Predictions of a model fitted to DFT for materials that may not exist (not first-principles results):

ML-r2SCAN with HSE06 band edges run on MgCo4O5 in P3m1, interstitial Co, in the growth that favours it most (remark: further charges may be stable) finished: formation energy with the Fermi level at midgap = 3.17 eV
ML-r2SCAN+rVV10 with HSE06 band edges run on 1L GeS in contact with Cu(111) (remark: this method failed a lab check) finished: n-SBH = 0.99 eV
ML-r²SCAN run on Ba2Au3In4 in P-62m finished: shear modulus G = 18.5 GPa
ML-r2SCAN+rVV10 run on amorphous Mg49W45Ni6 oxide (remark: a learned potential made the glass) finished: density = 5.36 g/cc
ML-r2SCAN+rVV10 run on trigonal GaSb2Sc in P3m1 finished: shear modulus G = 24.9 GPa
ML-r²SCAN run on V3Sc5O12 in R3, neutral O vacancy, O-rich finished: E_form = 6.17 eV
ML-r2SCAN+rVV10 run on triclinic C10H21NO7Zn in P-1 finished: hole effective mass = 10.5 m_e
ML-r²SCAN run on orthorhombic IrNdO3 in Pnma finished: ε_inf = 8.1